These calculated values have been blurred a little, so none is exact

1. monoclinic HfO2 (P21/c, no. 14), nitrogen replacing oxygen neighboring tin replacing hafnium (NO–SnHf): approximate HSE06 transition level above valence band (+4/+2) 1.28 eV
2. sapphire (Al2O3), carbon replacing aluminum neighboring hafnium replacing aluminum (CAl–HfAl): approximate HSE06 (remark: C_Al–Hf_Al(-2) has rearranged away from the named sites; the host may rearrange around C_Al(-3)) binding energy (positive if they attract) (C_Al(-3) + Hf_Al(+1) → C_Al–Hf_Al(-2)) 2.55 eV